We used a machine-learned model to estimate what the named method would give for every value below; these are not calculations or measurements. Some random noise has been added.

The value we adopt for the ML-HSE06 binding energy (separated minus paired, all defects neutral) of substitutional Ni as a nearest neighbour of a single Mn interstitial in Ge (Fd-3m) is 2.24 eV.
In ML-HSE06, the incremental interstitial binding energy associated with the complex formed when the Ti interstitial joins a complex of one vacancy and one B on adjoining lattice sites in Ge (remark: all defects neutral) is 4.22 eV.
The short answer is that the ML-HSE06 neutral-state binding energy for Br at a site normally held by Si and Cd at a site normally held by Ge in adjacent positions in the SiGe, ordered as zinc blende (the real alloy is random) lattice is 2.8 eV.
The short answer is that the ML-HSE06 binding energy (energy released when two neutral defects form a neutral pair) for the nearest-neighbour pair of an extra Hf atom between lattice sites and substitutional F on the Si site in Si (Fd-3m) is 3.0 eV.
The table lists the ML-HSE06 neutral-interstitial binding energy for the vacancy-centred Mg2V cluster in germanium after capturing an extra Co atom between lattice sites as 1.5 eV.
Evaluating the binding energy (neutral pair relative to its separate neutral parts, positive if bound) for the nearest-neighbour configuration of a single C atom replacing Si and one Y atom in place of a host Si atom in SiGe, ordered as zinc blende (the real alloy is random) with ML-HSE06 gives 0.60 eV.
ML-HSE06 puts the incremental binding energy (separate cluster and interstitial minus the combined complex, all neutral) for interstitial C held at the vacancy-centred C2V cluster in Si (Fd-3m) at 3.0 eV.
Q: What is the ML-HSE06 pair binding energy (energy of the isolated neutral defects minus that of the neutral pair) for a single vanadium interstitial paired with a single vanadium atom replacing Ge at nearest-neighbour distance in Ge (Fd-3m)? A: about 2.0 eV.
The ML-HSE06 value of the binding energy (drop in energy from two distant neutral defects to one neutral pair) for the 1NN complex of substitutional Br on the Ge site with an extra Mo atom between lattice sites in germanium is about 2.1 eV.
Based on ML-HSE06, the stepwise interstitial binding energy for interstitial Zn added to the vacancy-dopant cluster Te3V in silicon (remark: all defects neutral) is estimated at about 2.58 eV.
